## (02-21)-oriented Er₂GaAl₃ surface (R-3m)
ML-r²SCAN results
E_vac − EF: 3.68 eV

## (010)-oriented Cu₆Ca₅ surface (C2/c)
ML-RPBE results
E_vac − EF: 2.72 eV

## (101)-oriented Ir₂Ga₂Al surface (I4/mmm)
ML-LDA results
E_vac − EF: 4.75 eV

## In3Co9Si4Sn2 (R3), (0001) surface
ML-r²SCAN results
E_vac − EF: 4.41 eV

## (001)-oriented TaVPd₄ surface (Pmmm)
ML-r²SCAN results
E_vac − EF: 4.73 eV

## (201)-oriented Ba₂La₄In₃Sb₆ surface (P4/mbm)
ML-r²SCAN results
E_vac − EF: 3.46 eV

## (112)-oriented Cr₃Al₄ surface (I4/mmm)
ML-r²SCAN results
E_vac − EF: 4.21 eV

## (10-11)-oriented Ti₃N₂ surface (P-3m1)
ML-r²SCAN+rVV10 results
E_vac − EF: 3.46 eV